These notes report only estimates from a machine-learned model of what the named methods would give, not calculations or measurements. Some random noise has been added.

ML-estimated HSE06 defect binding energy (pair and separate parts all uncharged, positive means bound) for a pair of adjacent defects in θ-Al2O3 comprising an interstitial B atom and interstitial Cu: 0.5 eV.
The pair binding energy that ML-estimated HSE06 assigns to the Mn_La substitutional defect adjacent to the Ti_i defect in hexagonal La2O3 (remark: all defects neutral) is about 4.0 eV.
The ML-estimated HSE06 value of the pair binding energy (neutral charge states, negative if unbound) for the first-neighbour pair formed by the Ba_Ti substitutional defect and substitutional As on the Ti site in TiO2 (P42/mnm) is 3.4 eV.
The ML-estimated HSE06 value of the neutral-state binding energy for a complex of the Si_S substitutional defect and interstitial O at nearest-neighbour separation in ZnS (F-43m) is 3.7 eV.
For one Mo atom in place of a host In atom and the F interstitial in adjacent positions in the InGaAs2 (P-4m2) lattice, the pairing energy (isolated neutral defects minus neutral pair, positive if bound) expected from ML-estimated HSE06 is 1.0 eV.
At the ML-estimated HSE06 level, the defect-pair binding energy for a pair of adjacent defects in rutile SnO2 comprising a single N interstitial and one Cl atom in an interstitial position (remark: all defects neutral) is 3.0 eV.
If you need the pair dissociation energy (energy needed to split the neutral pair into isolated neutral defects) for one Cu atom in an interstitial position paired with substitutional Ca on the Y site at nearest-neighbour distance in bixbyite Y2O3, ML-estimated HSE06 gives about 5.08 eV.
Using ML-estimated HSE06, we find that the neutral-state binding energy for one Ta atom in an interstitial position and P occupying one C site side by side in SiC (P63mc) is about 0.67 eV.
The predicted pair binding strength (energy by which the neutral pair lies below its separate neutral constituents) for Zn at a site normally held by Hf next to one Sb atom in place of a host Hf atom in HfSiO4 (I41/amd), using ML-estimated HSE06, is 5.3 eV.
For monolayer WSe2 with one Na atom in place of a host W atom sitting right next to a single W vacancy, we find the ML-estimated HSE06 pair dissociation energy (energy needed to split the neutral pair into isolated neutral defects) to be about 0.79 eV.
